Ca3Ti24NbIr20 [Immm] by ML-DFT-r2SCAN → interband part of Im ε(ω) at a photon energy of 2 eV 26
O6PdSb2 [P-62m] by ML-DFT-r2SCAN → interband part of Im ε(ω) at a photon energy of 3 eV 1.9
strontium orthoplumbate [I4/mmm] by ML-DFT-r2SCAN → estimated logarithmic volume derivative of the minimum direct bandgap -5.3 eV
Ti3Ni4Ga2 [P-3m1] by ML-DFT-r2SCAN → interband part of Im ε(ω) at a photon energy of 5 eV 9
Ho3Ni4Pt4 [I-43m] by ML-DFT-r2SCAN → θD 251 K
c-BN(001) covered by ScCo by ML-r2SCAN with HSE06 band edges (remark: this method failed a lab check) → EF − Ev at the interface 2.6 eV
Sc5NiAg4 [P4/mmm] by ML-DFT-r2SCAN → interband part of Im ε(ω) at a photon energy of 1 eV 9
Y2Rh2Sc3 [C2/m] by ML-DFT-r2SCAN → interband part of Im ε(ω) at a photon energy of 0.75 eV 44
TlCeS2 [R-3m] by ML-r2SCAN+rVV10 → m* of holes parallel to the (001) plane 29 m0
Y2TeS2 [Immm] by ML-r2SCAN+rVV10 shifted to the HSE06 gap → long-wavelength refractive index 2.5
NiAg4Sb3 [I4/mmm] by ML-DFT-r2SCAN → longitudinal wave velocity 3.5 km/s
Ba2(OH)2IF [P3m1] by ML-r2SCAN shifted to the HSE06 gap → n(E ⊥ c) at 589 nm 1.7